Estimated by a model fitted to DFT

- film of AgScO2(01-12) (R-3m) on YF3(010) (Pnma): ML-r2SCAN+rVV10 W_sep 0.91 J m⁻²